Estimated by a model fitted to DFT

| Compound | Space group | Case | Theory | Result |
|---|---|---|---|---|
| 4H-SiC | - | Li at an interstitial site and one Sb atom in place of a host C atom side by side | ML-HSE06 | binding energy with the Fermi level at mid-gap -0.06 eV |
| o-HfO2 | Pca21 | substitutional Br on the O site as a nearest neighbour of interstitial Fe | ML-predicted HSE06 | stabilization energy of the pair in Br_O(+1) + Fe_i(+3) → Br_O–Fe_i(+4) -0.37 eV |